Rough figures, taken from calculations and perturbed at random.

Approximate HSE06 puts the pair binding energy for neutral pair from neutral constituents (energy cost of separating the pair) for the B_Si–O_C complex in 3C-carborundum (F4̄3m, no. 216) at 4.89 eV.
The approximate HSE06 number for the pair binding energy for neutral pair from neutral constituents (energy cost of separating the pair) of the S_O–Zn_Ga complex in beta-gallium sesquioxide (C2/m, no. 12) is 1.0 eV.
Evaluating the pair binding energy for neutral pair from neutral constituents (energy cost of separating the pair) for the P_Si–V_Si complex in zircon-type hafnium(IV) silicate (remark: P_Si–v_Si can rearrange into a lower defect; v_Si(0) can rearrange into a lower defect; v_Si can rearrange into a lower defect) with approximate HSE06 gives about 4.7 eV.
For the pair binding energy for neutral pair from neutral constituents (energy cost of separating the pair) of the Si_In–Zn_Ga complex in CuAu-I ordered GaInAs₂ (an ordered alloy), approximate HSE06 yields about 0.59 eV.
With approximate HSE06, the pair binding energy for neutral pair from neutral constituents (energy cost of separating the pair) for Mg on In's site next to Se on P's site in zinc-blende InP (F-43m) is 1.7 eV.
The table lists the approximate HSE06 pair binding energy for neutral pair from neutral constituents (energy cost of separating the pair) for the Cl_Te–V_Te complex in zinc-blende cadmium(II) telluride (F4̄3m, no. 216) (remark: the host may rearrange around Cl_Te–v_Te(+1)) as about 0.4 eV.
With exchange and correlation described by approximate HSE06, the pair binding energy for neutral pair from neutral constituents (energy cost of separating the pair) for the Be_C–P_C complex in cubic diamond (carbon) is 4.9 eV.
Method: approximate HSE06; property: pair binding energy for neutral pair from neutral constituents (energy cost of separating the pair); structure: the F_O–Nb_Ti complex in rutile (titanium(IV) oxide) (remark: sensitive to the host's soft mode); value: about 0.1 eV.
Density functional theory with approximate HSE06 puts the pair binding energy for neutral pair from neutral constituents (energy cost of separating the pair) for the Zn_Cu–Hᵢ complex in cuprite (red copper oxide) at 0.87 eV.
According to approximate HSE06, the pair binding energy for neutral pair from neutral constituents (energy cost of separating the pair) for Li on Zn's site next to interstitial H in InGaZnO4 (P2/m, an ordered alloy) equals about 3.29 eV.
The approximate HSE06 value of the pair binding energy for neutral pair from neutral constituents (energy cost of separating the pair) for the C_O–Hf_Zr complex in monoclinic zirconium(IV) oxide (P2₁/c, no. 14) is -0.43 eV.
The pair binding energy for neutral pair from neutral constituents (energy cost of separating the pair) that approximate HSE06 assigns to Ge on C's site next to Mg on C's site in C (Fd-3m) is about 2.8 eV.
With approximate HSE06, the pair binding energy for neutral pair from neutral constituents (energy cost of separating the pair) for the Sb_Ge–Si_Ge complex in diamond-cubic germanium (Fd3̄m, no. 227) is about 0.24 eV.
The short answer is that the approximate HSE06 pair binding energy for neutral pair from neutral constituents (energy cost of separating the pair) for Be on B's site next to O on N's site in BN (F-43m) is 6.97 eV.
